Machine-learning estimates, not calculations

{"formula": "diamond-cubic Ge", "sg": "Fd-3m", "case": "As on Ge's site next to Mg on Ge's site", "xc": "ML-HSE06", "binding energy evaluated at mid-gap [eV]": 1.02}
{"formula": "rutile GeO2", "case": "Ga atom at an interstitial site [+1]", "xc": "ML-estimated r2SCAN", "migration energy [eV]": 0.8}